A machine-learned model estimated all of the following values to approximate the stated functional; they are not calculations or measurements. Some random noise has been added.

Method: estimated HSE06; property: pair binding energy (energy of the isolated neutral defects minus that of the neutral pair); structure: substitutional N on the O site and the H-on-O substitution in adjacent positions in the rutile SnO2 lattice; value: 0.8 eV.
The estimated r2SCAN prediction for the bulk-to-interface transfer energy (dopant energy at the best interface site minus that in the semiconductor) of an interface between Zr5Ge3 (Mn5Si3 type) and Si(111) containing an extra Cl atom between lattice sites (remark: an idealized interface) is -4.4 eV.
Evaluating the relaxed work of separation (cost per unit area of detaching the film, with the impurity on the more favourable face) for the interface between RuAl(110) and rock salt-type TiC(001) containing H at a coverage of 0.58 ML (remark: this method has passed no lab check, and failed one on pairs that react) with estimated r2SCAN+rVV10 gives 1.36 J/m².
What does estimated HSE06 give for the neutral-pair binding energy (positive when the pair is more stable than its separate neutral parts) of a pair of adjacent defects in β-Ga2O3 comprising a single vanadium atom replacing Ga and the Ga vacancy? 5.1 eV.
[estimated r2SCAN] The bulk-to-interface segregation energy for Cr at an interstitial site at the junction of ZrSi2 and SiGe(110) (remark: an idealized interface) is -2.4 eV.
The estimated HSE06 prediction for the pairwise binding energy of the F interstitial immediately neighbouring Ga occupying one Ge site in SiGe (remark: all defects neutral) is about 1.2 eV.
